# Values estimated by a neural network (not calculations)

When amorphous Hf0.9Ba0.1O1.9 on InGaAs2 is calculated with ML-r²SCAN with hybrid band edges (remark: a learned potential made the glass; this method failed a lab check), the electron barrier height is 2.92 eV.

We ran ML-r2SCAN meta-GGA on a (110)-oriented Pt<sub>2</sub>Mo<sub>3</sub>P surface (P4<sub>1</sub>32, no. 213) and found that its electron work function is 4.58 eV.

We ran ML-r²SCAN+rVV10 on BaAlGe5O2N7 (P1) and found that its elastic shear modulus is 66 GPa.

We ran ML-r²SCAN+rVV10 on amorphous Sn–Zn–Mg–O (19.4 at.% Sn, 18.1 at.% Zn, 2.8 at.% Mg and 59.7 at.% O) (remark: a learned potential made the glass) and found that its modulus of elasticity is 118 GPa.

We ran ML-r²SCAN+rVV10 on PtRb<sub>2</sub>S<sub>2</sub> (Immm, no. 71) and found that its effective mass of holes is 1.46 m_e.

We ran ML-r²SCAN+rVV10 on cubic LiBr(100) covered by W(100) (Im-3m) (remark: this method failed a lab check) and found that its ideal work of separation (W<sub>sep</sub>) is 0.75 J/m2.

We ran ML-HSE06 hybrid DFT on W<sub>4</sub>Y<sub>5</sub>LaSb<sub>2</sub>O<sub>24</sub> (P2, no. 3) and found that its predicted band gap E<sub>g</sub> is 2.89 eV.

When TiNiLa<sub>2</sub>O<sub>6</sub> (P2<sub>1</sub>/c, no. 14) is calculated with ML-r2SCAN meta-GGA, the predicted band gap E<sub>g</sub> is 2.65 eV.

We ran ML-r²SCAN+rVV10 with HSE06 band edges on cubic CdSe(110) contacted by cubic TbHg(110) (remark: this method failed a lab check; 4f levels left out) and found that its electron injection barrier is -0.35 eV.

We ran ML-HSEsol on Zr2RuSb2 (R3m) and found that its formation energy from the elements is -0.76 eV atom⁻¹.

We ran ML-HSE06 hybrid DFT on WNdN<sub>3</sub> (R3c, no. 161) (remark: 4f levels left out) and found that its predicted band gap E<sub>g</sub> is 2.01 eV.

When a (103)-oriented InY<sub>2</sub>N<sub>3</sub> surface (Immm, no. 71) (from the bulk band edges) is calculated with ML-r2SCAN meta-GGA, the valence band maximum below the vacuum level is 3.84 eV.

When GaTlS<sub>3</sub> (P2<sub>1</sub>/c, no. 14) is calculated with ML-r2SCAN meta-GGA, the ε<sub>s</sub> is 20.4.

We ran ML-r²SCAN with HSE06's shift on amorphous In51Zn20W17Sn12 oxide (remark: a learned potential made the glass; this method failed a lab check) and found that its predicted Tauc band gap is 3.13 eV.

When W<sub>12</sub>NbZr<sub>4</sub>SbO<sub>48</sub> (P31m, no. 157) is calculated with ML-r²SCAN+rVV10, the bulk modulus is 34.7 GPa.

We ran ML-r²SCAN+rVV10 with HSE06 band edges on Si on Cu's site in Cu2BeSiSe4 (I-42m) (remark: further charges may be stable) and found that its donor level (+/0) above E<sub>v</sub> is 1.19 eV.

When Sc10Zn3GaPd3 (Cmce) is calculated with ML-r2SCAN meta-GGA, the bulk modulus is 84 GPa.

We ran ML-DD-r²SCANH with spin-orbit coupling on NbCu<sub>2</sub>NaS<sub>4</sub> (Ama2, no. 40) and found that its predicted band gap E<sub>g</sub> is 3.23 eV.

When Au migration by the interstitial mechanism in CaAu (Cmcm) (path: the easiest) is calculated with ML-r²SCAN on a learned potential's paths, the E<sub>m</sub> is 0.33 eV.

We ran ML-r2SCAN meta-GGA on SiO<sub>2</sub> covered by Hf<sub>3</sub>Au (remark: a learned potential made the glass) and found that its ideal work of separation with unrelaxed surfaces is 2.44 J/m2.

We ran ML-r2SCAN meta-GGA on a (001)-oriented Cr<sub>10</sub>Al<sub>9</sub>Ti<sub>5</sub> surface (Pmmn, no. 59) and found that its electron work function is 4.16 eV.

We ran ML-r²SCAN+rVV10 on Sm<sub>8</sub>Sb<sub>7</sub>PS<sub>24</sub> (P2<sub>1</sub>2<sub>1</sub>2<sub>1</sub>, no. 19) and found that its formation energy from the elements is -1.35 eV atom⁻¹.

We ran ML-r²SCAN+rVV10 with HSE06 band edges on rhombohedral InF<sub>3</sub>(01-12) contacted by cubic ScPd<sub>3</sub>(111) (remark: this method failed a lab check) and found that its electron injection barrier is 0.45 eV.

When FeNiTiW glass (atomic ratio Fe:Ni:Ti:W = 46:24:23:7) is calculated with ML-r2SCAN meta-GGA (remark: a learned potential made the glass; the modulus is about 15% above a fully relaxed glass's), the modulus of elasticity is 131 GPa.